Estimated by a model fitted to DFT

[ML-estimated r2SCAN+rVV10] cubic Fe4N (110)/bcc Mo (100): ideal work of separation = 4.62 J/m²
[ML-estimated r2SCAN+rVV10] rhombohedral CsGeI3 (11-20)/cubic TiCoSb (110): ideal work of separation = 1.32 J/m²
[ML-estimated r2SCAN+rVV10] cubic TaN (100)/orthorhombic TlF3 (010) (remark: this method failed a lab check: work of separation): ideal work of separation = 4.7 J/m²
[ML-estimated r2SCAN+rVV10] cubic Mo3Ge (110)/L10 NbIr (101): ideal work of separation = 4.54 J/m²
[ML-estimated r2SCAN+rVV10] orthorhombic Nb3B4 (001)/rhombohedral In6WO12 (12-3-1) (remark: this method failed a lab check: work of separation): ideal work of separation = 3.35 J/m²
[ML-estimated r2SCAN+rVV10] cubic HfRu (100)/hexagonal VP (10-10): ideal work of separation = 3.98 J/m²
[ML-estimated r2SCAN+rVV10] P4/nmm Ta2Se(001) on Cc Cu2SiSe3(010) (remark: this method failed a lab check: work of separation): ideal work of separation = 0.35 J/m²
[ML-estimated r2SCAN+rVV10] TaN (10-11) [P-6m2]/B2 TbMg (110): ideal work of separation = 2.89 J/m²
[ML-estimated r2SCAN+rVV10] Pm-3m VTc(111) on F-43m AlSb(111)A (remark: this method failed a lab check: work of separation): ideal work of separation = 3.75 J/m²
[ML-estimated r2SCAN+rVV10] hexagonal La10Si8O3 (10-10)/CsCl-type TbZn (100): ideal work of separation = 2.12 J/m²
[ML-estimated r2SCAN+rVV10] fcc Al (110)/orthorhombic Nb2C (100): ideal work of separation = 3.81 J/m²
[ML-estimated r2SCAN+rVV10] fluorite-type NiSi2 (110)/monoclinic Cu2GeSe3 (010) (remark: this method failed a lab check: work of separation): ideal work of separation = 1.36 J/m²